Estimates, from a fitted model

For each compound: ML-estimated band gap [electronvolts]; ML-estimated volume per atom V₀ [Å³]; ML-estimated static dielectric constant
Sr2SeO: 3.63, 24, 11.4
GaCu5I2: 2.00, 20, 8.9
Ag2Cd0.33GeHg0.67S4: 1.92, 23, 11.0
InGa4P5: 2.24, 21, 11.4
Zr0.85Ti0.15S3: 1.73, 20, 10.8
YCu0.4Zn0.6OSe: 2.29, 17.1, 16.2
NaSi3PtRhS10: 1.55, 22, 8.3
TlAgHgGeS4: 2.03, 24, 19.4
Lu1.4Al0.6HgS4: 2.33, 22, 15.2
AuBaF2O3Tl: 2.39, 16.2, 10.7
Al2SnBr8: 3.95, 34, 6.9
SnS1.3Se0.7: 1.75, 24, 14.4
ORhSb: 1.26, 15.1, 21.1
NaLiYb6BeSe11: 1.64, 24, 14.4
KNaO0.05S0.95: 3.07, 25, 8.8
Ba3Zr1.84Hf0.16Se7: 0.88, 29, 42.3
Cs2Tl0.03Zn0.97Ge3S8: 3.20, 28, 7.8
Cd0.99Mg0.01Te: 1.55, 33, 10.3
Cu2BiP2S7: 1.62, 21, 13.1
Cs4Ta3Si4O17: 4.66, 15.8, 14.3
Bi2Te1.79Se1.21: 0.25, 32, 90
Zn3CrP3O12: 3.89, 12.7, 6.5
AgBiP2F6: 3.55, 16.9, 9.7
Hg2Ga2Se5: 1.49, 26, 15.3